{"formula": "Cs2TeBr6(111) deposited on trigonal SiO2(10-10), coincidence cell 2", "xc": "ML-r2SCAN+rVV10 with HSE06 band edges", "band offset VBM(film) − VBM(substrate) [eV]": 2.54}
{"formula": "ordered Ba0.75Ca1.25Si", "sg": "Pm, #6", "xc": "ML-DFT-r2SCAN", "formation enthalpy [eV atom⁻¹]": -0.51}
{"formula": "body-centered cubic Mo", "case": "Hf as a dilute alloying solute", "xc": "ML-DFT-r2SCAN", "solution energy E_sol (elemental solute reference) [eV]": -0.46}
{"formula": "InAlAs (In fraction 0.5)–In0.5Al0.5As0.5P0.5 heterointerface, strained to InP (001)", "xc": "ML-HSE06 + spin-orbit coupling", "remark": "this method failed a lab check", "band offset VBM(first layer) − VBM(second layer) [eV]": 0.12}
{"formula": "Cu6PtRh", "sg": "P4/mmm, #123", "xc": "ML-DFT-r2SCAN", "formation enthalpy [eV atom⁻¹]": -0.05}
{"formula": "amorphous La2O3–SiO2–Al2O3 (39.9 mol% La2O3, 55.1 mol% SiO2, 5.1 mol% Al2O3)", "xc": "an ML model of a learned potential", "density [g/cm3]": 4.82}
{"formula": "Ge4SiSe6", "sg": "Cc, #9", "case": "Sb_Ge defect", "xc": "an ML model of the study of a defect (r2SCAN+rVV10, against HSE06's band edges)", "remark": "further charges may be stable", "ΔEf of the defect at midgap under optimal growth conditions for its formation [eV]": 0.76}
{"formula": "InZnAsTe", "sg": "Cc, #9", "case": "(1 1 -1)-oriented surface", "xc": "ML-r2SCAN+rVV10", "ionization potential (IP) [eV]": 5.27}
{"formula": "Mo3InO6", "sg": "P-62m, #189", "case": "migration of the O vacancy, path: the easiest", "xc": "ML-r2SCAN on a learned potential's paths", "migration barrier Em [eV]": 1.02}
{"formula": "MgO(001) with a Pt3Sn(111) overlayer", "xc": "ML-r2SCAN+rVV10", "remark": "this method failed a lab check", "W_sep [J/m²]": 0.86}
{"formula": "amorphous N10Si90 (density 2.399 g/cm³)", "xc": "ML-r2SCAN+rVV10", "remark": "a learned potential made the glass", "E-modulus [GPa]": 125}
{"formula": "amorphous La67Hf15Ti10Sr8 oxide", "xc": "ML-DFT-r2SCAN", "remark": "a learned potential made the glass", "DC dielectric constant": 23.9}
{"formula": "Zr3Sc2Pd4O6", "sg": "P2/m", "case": "(10-1) surface", "xc": "ML-r2SCAN+rVV10", "surface energy [J/m²]": 1.38}
{"formula": "NiGe on ZnS(110)", "xc": "ML-DFT-r2SCAN", "specific interfacial energy [J/m²]": 1.37}
{"formula": "amorphous Si55Al30Y15 oxynitride with 25% N", "xc": "ML-DFT-r2SCAN", "remark": "a learned potential made the glass", "estimated gap with tail states [eV]": 3.65}
{"formula": "Os3WB8", "sg": "P6_3/mmc, #194", "xc": "ML-DFT-r2SCAN", "formation enthalpy [eV atom⁻¹]": -0.29}
{"formula": "amorphous Si0.87Y0.09Al0.04O1.66N0.18", "xc": "an ML model of a learned potential", "density [g/cm3]": 2.57}
{"formula": "Au6Nb5Ta2", "sg": "R-3m, #166", "case": "Vac_Nb[0] defect, Nb-rich", "xc": "ML-DFT-r2SCAN", "E_f [eV]": 1.99}
{"formula": "TlPr2Cs2Te2Cl5", "sg": "P-1, #2", "xc": "ML-DFT-HSE06", "remark": "4f levels left out", "estimated electronic band gap [eV]": 2.55}
{"formula": "GeS(100) deposited on ZnAs2(100)", "xc": "ML-r2SCAN+rVV10 with HSE06 band edges", "band offset VBM(film) − VBM(substrate) [eV]": -0.62}
{"formula": "Ba3CaO4", "sg": "Cmmm", "case": "(201) surface, from the bulk band edges", "xc": "ML-DFT-r2SCAN", "ionization potential (IP) [eV]": 3.17}
{"formula": "Ti2Pd2SbAs", "sg": "Pm", "xc": "ML-DFT-HSE06", "estimated electronic band gap [eV]": 0.89}
{"formula": "interface between NbS and α-Ga2O3(0001)", "xc": "ML-DFT-r2SCAN", "specific interfacial energy [J/m²]": -0.10}
{"formula": "RuFe3Ta4", "sg": "P4/mmm, #123", "xc": "ML-DFT-r2SCAN", "estimated electronic band gap [eV]": 0.00}
{"formula": "amorphous Si44Hf15Se41", "xc": "ML-r2SCAN+rVV10", "remark": "a learned potential made the glass", "ΔEf [eV atom⁻¹]": -0.46}
{"formula": "FeSi2", "sg": "I4/mmm", "xc": "ML-DFT-r2SCAN", "intraband plasma frequency [eV]": 2.33}
{"formula": "SiCu3Mo8", "sg": "Cmmm", "xc": "ML-DFT-r2SCAN", "intraband plasma frequency [eV]": 4.15}
{"formula": "amorphous Ti52La26Ta17Nb5 oxide", "xc": "ML-r2SCAN with HSE06's shift", "remark": "a learned potential made the glass; this method failed a lab check", "estimated Eg (Tauc) [eV]": 4.31}
{"formula": "TiBaO3", "sg": "I4/mcm, #140", "case": "Vac_Ti defect", "xc": "ML-r2SCAN with HSE06 band edges", "remark": "further charges may be stable", "(+/0) level relative to the valence band maximum [eV]": 0.88}
{"formula": "LiIn2NbSe4", "sg": "Ama2", "case": "In vacancy, in the growth that favours it most", "xc": "ML-r2SCAN+rVV10 with HSE06 band edges", "remark": "further charges may be stable", "formation energy with the Fermi level at midgap [eV]": 0.05}
{"formula": "In", "sg": "I4/mmm", "case": "dilute O solute", "xc": "ML-DFT-r2SCAN", "solution energy E_sol (elemental solute reference) [eV]": -1.09}
{"formula": "Nb2MnF12", "sg": "P-1, #2", "xc": "ML-PBEsol+U", "static εr": 6.28}